In0.3125Ga0.6875P/In0.3125Al0.6875P on In0.25Ga0.75As(001)
functional: ML-HSE06 + SOC
remark: this method failed a lab check
electron barrier from the first layer into the second: -0.15 eV

interface of In0.125Ga0.875As0.0625Sb0.9375 with InP0.9375As0.0625, (001) orientation, at the in-plane lattice constant of InP
functional: ML-HSE06 + SOC
remark: this method failed a lab check
electron barrier from the first layer into the second: -0.44 eV

interface of gallium phosphide with Al0.75In0.25P, (001) orientation, at the in-plane lattice constant of In0.625Al0.375As
functional: ML-HSE06 + SOC
remark: this method failed a lab check
electron barrier from the first layer into the second: 0.15 eV

interface of rhodium with platinum, (001) orientation, at the in-plane lattice constant of Si0.25Ge0.75
functional: ML-HSE06 + SOC
remark: this method failed a lab check
electron barrier from the first layer into the second: -0.19 eV

In0.3125Ga0.6875As0.0625Sb0.9375/In0.5625Ga0.4375As0.5625Sb0.4375 on GaSb(001)
functional: ML-HSE06 + SOC
remark: this method failed a lab check
electron barrier from the first layer into the second: -0.40 eV

interface of In0.375Ga0.625As0.5Sb0.5 with AlSb0.625As0.375, (001) orientation, at the in-plane lattice constant of InAs
functional: ML-HSE06 + SOC
remark: this method failed a lab check
electron barrier from the first layer into the second: 0.72 eV

Al0.9375Ga0.0625Sb/In0.125Al0.875As0.25Sb0.75 on In0.25Al0.75Sb(001)
functional: ML-HSE06 + SOC
remark: this method failed a lab check
electron barrier from the first layer into the second: -0.15 eV

Si0.03125Ge0.96875/Si0.34375Ge0.625Sn0.03125 on GaAs(001)
functional: ML-HSE06 + SOC
remark: this method failed a lab check
electron barrier from the first layer into the second: -0.08 eV

interface of Si0.53125Ge0.40625Sn0.0625 with Ge0.59375Si0.40625, (001) orientation, at the in-plane lattice constant of Al0.3125Ga0.6875As
functional: ML-HSE06 + SOC
remark: this method failed a lab check
electron barrier from the first layer into the second: 0.04 eV

interface of Al0.9375Ga0.0625As0.375Sb0.625 with indium arsenide, (001) orientation, at the in-plane lattice constant of GaAs0.1875Sb0.8125
functional: ML-HSE06 + SOC
remark: this method failed a lab check
electron barrier from the first layer into the second: -1.18 eV

interface of GaSb0.1875As0.8125 with Al0.0625In0.9375P, (001) orientation, at the in-plane lattice constant of In0.375Al0.625As
functional: ML-HSE06 + SOC
remark: this method failed a lab check
electron barrier from the first layer into the second: 0.11 eV

interface of cadmium telluride with Mg0.5Cd0.5Te, (001) orientation, at the in-plane lattice constant of ZnSe
functional: ML-HSE06 + SOC
remark: this method failed a lab check
electron barrier from the first layer into the second: 0.30 eV

interface of InP0.9375As0.0625 with Cd0.9375Mg0.0625S0.875Se0.125, (001) orientation, at the in-plane lattice constant of InP
functional: ML-HSE06 + SOC
remark: this method failed a lab check
electron barrier from the first layer into the second: -0.12 eV

AlAs0.875P0.125/GaAs0.625Sb0.375 on AlAs(001)
functional: ML-HSE06 + SOC
remark: this method failed a lab check
electron barrier from the first layer into the second: 0.07 eV

interface of germanium with Ge0.6875Si0.3125, (001) orientation, at the in-plane lattice constant of GaAs
functional: ML-HSE06 + SOC
remark: this method failed a lab check
electron barrier from the first layer into the second: -0.08 eV

interface of Al0.6875Ga0.3125As0.6875P0.3125 with zinc selenide, (001) orientation, at the in-plane lattice constant of InAs
functional: ML-HSE06 + SOC
remark: this method failed a lab check
electron barrier from the first layer into the second: -0.07 eV